# Estimates from a network trained on simulations for known or invented materials (not calculations)

Compound  Symmetry  System  Method  Heat of solution from its element [eV]
Zr  P63/mmc  dilute Co solute  ML-r2SCAN  1.00